# Neural-network predictions for known or invented materials (not first-principles results)

When an isolated In solute atom in antimony in R-3m is calculated with ML-r2SCAN+rVV10, the enthalpy of dissolution of the solute from its elemental form is 0.12 eV.
When a dilute Ti solute in Ag in Im-3m is calculated with ML-r²SCAN, the enthalpy of dissolution of the solute from its elemental form is 0.62 eV.
We ran ML-r²SCAN on an isolated Si solute atom in iron in P4132 and found that its enthalpy of dissolution of the solute from its elemental form is -0.98 eV.
We ran ML-r²SCAN on an isolated Hf solute atom in fcc copper and found that its enthalpy of dissolution of the solute from its elemental form is 0.60 eV.
When an isolated Co solute atom in magnesium in Fm-3m is calculated with ML-r²SCAN, the enthalpy of dissolution of the solute from its elemental form is 0.80 eV.
When a dilute Si solute in Au in Fm-3m is calculated with ML-r²SCAN, the enthalpy of dissolution of the solute from its elemental form is 0.98 eV.
When an isolated Hf solute atom in aluminum in Fm-3m is calculated with ML-r²SCAN, the enthalpy of dissolution of the solute from its elemental form is -1.09 eV.
We ran ML-r²SCAN on an isolated Mn solute atom in A15 tungsten and found that its enthalpy of dissolution of the solute from its elemental form is 0.48 eV.
We ran ML-r²SCAN on an isolated Sn solute atom in zirconium in P63/mmc and found that its enthalpy of dissolution of the solute from its elemental form is -1.29 eV.
We ran ML-r2SCAN+rVV10 on an isolated Ni solute atom in carbon in P63/mmc and found that its enthalpy of dissolution of the solute from its elemental form is 5.54 eV.
When an isolated Ru solute atom in gallium in I4/mmm is calculated with ML-r²SCAN, the enthalpy of dissolution of the solute from its elemental form is -0.46 eV.